Estimated by a model fitted to DFT

Calculations on Ga on Y's site next to interstitial Cl in bixbyite Y2O3 with ML-predicted HSE06 yield a reaction energy gain for Ga_Y(+1) + Cl_i(+1) → Ga_Y–Cl_i(+2) of 0.79 eV. With estimated HSE06, we obtain for Sr substituting for Al directly beside substitutional Y on the Al site in wurtzite AlN (space group P63mc) a binding energy with the Fermi level at the valence band's top of -0.1 eV. Calculations on an interstitial F atom next to an interstitial N atom in 4H-SiC with estimated HSE06 yield a binding energy, neutral complex from neutral partners of 2.77 eV. With estimated HSE06, we obtain for a nearest-neighbor pair of a Cu interstitial and F replacing an O atom in hexagonal La2O3 (space group P-3m1) (remark: shallow levels aren't counted) a +2/0 level relative to the VBM of 4.32 eV. Calculations on the Ga_Mo-Lu_Mo pair in 2H-MoS2 (space group P63/mmc) with ML-predicted HSE06 yield an energy released by the reaction Ga_Mo(0) + Lu_Mo(-1) → Ga_Mo–Lu_Mo(-1) of 0.39 eV. With estimated HSE06, we obtain for As replacing an O atom paired with substitutional Mg on the Ti sublattice in anatase TiO2 (remark: shallow levels aren't counted) a 0/-1 ionization level above the VBM of 2.75 eV. With estimated HSE06, we obtain for the nearest-neighbour pair of one Si atom in place of a host Al atom and one K atom in an interstitial position in zinc-blende AlAs (space group F-43m) a binding energy of the neutral pair of 0.09 eV. Calculations on the Ta_Zn-N_i pair in InGaZnO4 (space group P2/m) (an ordered alloy) with estimated HSE06 yield a complex binding energy for total charge +4 of -0.82 eV. Calculations on the Zr_Sc-Cl_i pair in cubic Sc2O3 with estimated HSE06 (remark: shallow levels aren't counted) yield a charge transition level (-1/-2) below the conduction band minimum of 0.42 eV. With ML-estimated HSE06, we obtain for Cu(i), q = -1 in BN (space group P63/mmc) (hexagonal) a diffusion barrier of 0.18 eV. With ML-HSE06, we obtain for a complex of silicon replacing an oxygen atom and a silicon interstitial in low quartz (SiO2) a binding energy for all-neutral constituents of 5.72 eV. Calculations on a complex of interstitial N and In on the Hf sublattice at nearest-neighbour separation in monoclinic HfO2 with estimated HSE06 yield a stabilization energy of the pair in In_Hf(-1) + N_i(+1) → In_Hf–N_i(0) of 0.59 eV.